Properties predicted by machine learning (not simulated directly)

With ML-r2SCAN, we obtain for monoclinic Cs2PdSe2S2 (space group P21) an estimated electronic band gap of 1.42 eV.